Estimated by a model fitted to DFT

{"formula": "wurtzite GaN", "sg": "P63mc", "case": "interstitial Cr next to interstitial O", "xc": "surrogate HSE06", "remark": "shallow levels aren't counted", "(2+/+) defect level above the top of the valence band [eV]": 1.49}
{"formula": "β-Si3N4", "sg": "P6_3/m", "case": "O_i–La_Si complex", "xc": "surrogate HSE06", "remark": "shallow levels aren't counted", "(0/−) defect level above the top of the valence band [eV]": 1.39}
{"formula": "wurtzite ZnO", "sg": "P6_3mc", "case": "Li_i–v_Zn complex", "xc": "ML-HSE06", "remark": "shallow levels aren't counted", "(0/−) defect level above the top of the valence band [eV]": 0.41}
{"formula": "4H-SiC", "sg": "P6_3mc", "case": "Si_i–Br_C complex", "xc": "ML-predicted HSE06", "remark": "shallow levels aren't counted", "(+/0) defect level above the top of the valence band [eV]": 2.51}
{"formula": "diamond-cubic Ge", "sg": "Fd-3m", "case": "I on Ge's site next to In on Ge's site", "xc": "ML-HSE06", "remark": "shallow levels aren't counted", "(+/0) defect level above the top of the valence band [eV]": 0.62}
{"formula": "rhombohedral LaAlO3", "sg": "R-3c", "case": "B on Al's site next to a vacancy of O", "xc": "estimated HSE06", "remark": "shallow levels aren't counted", "(3+/2+) defect level above the top of the valence band [eV]": 0.27}
{"formula": "baddeleyite (ZrO2)", "case": "Ga_Zr–As_O complex", "xc": "ML-predicted HSE06", "remark": "shallow levels aren't counted", "(7+/6+) defect level above the top of the valence band [eV]": 0.01}
{"formula": "low quartz (SiO2)", "case": "Y_Si–Mg_Si complex", "xc": "estimated HSE06", "remark": "shallow levels aren't counted", "(2−/3−) defect level above the top of the valence band [eV]": 4.96}
{"formula": "alpha-Al2O3", "case": "Ta_Al–Be_Al complex", "xc": "ML-HSE06", "remark": "shallow levels aren't counted", "(−/2−) defect level above the top of the valence band [eV]": 7.72}
{"formula": "wurtzite AlN", "case": "Ta_Al–As_N complex", "xc": "ML-predicted HSE06", "remark": "shallow levels aren't counted", "(4+/2+) defect level above the top of the valence band [eV]": 0.12}
{"formula": "tungstenite (WS2)", "sg": "P6_3/mmc", "case": "Cr_i–B_W complex", "xc": "ML-HSE06", "remark": "shallow levels aren't counted", "(0/−) defect level above the top of the valence band [eV]": 0.21}
{"formula": "Ga1 In1 O4 Zn1", "sg": "P2/m", "case": "Te_O–Na_In complex, chemically ordered alloy", "xc": "ML-estimated HSE06", "remark": "shallow levels aren't counted", "(0/−) defect level above the top of the valence band [eV]": 2.02}
{"formula": "baddeleyite-type HfO2", "case": "vanadium interstitial defect complexed with sulfur incorporated on the oxygen sublattice", "xc": "ML-HSE06", "remark": "shallow levels aren't counted", "(5+/3+) defect level above the top of the valence band [eV]": 1.43}
{"formula": "Mg1 O1", "sg": "Fm-3m", "case": "C_O–Al_Mg complex", "xc": "ML-predicted HSE06", "remark": "shallow levels aren't counted", "(7+/5+) defect level above the top of the valence band [eV]": 0.53}
{"formula": "rutile GeO2", "case": "vanadium interstitial defect complexed with a chromium interstitial defect", "xc": "surrogate HSE06", "remark": "shallow levels aren't counted", "(4+/3+) defect level above the top of the valence band [eV]": 1.58}
{"formula": "zinc-blende GaAs", "sg": "F-43m", "case": "Ba on Ga's site next to a vacancy of Ga", "xc": "estimated HSE06", "remark": "shallow levels aren't counted", "(2−/3−) defect level above the top of the valence band [eV]": 1.05}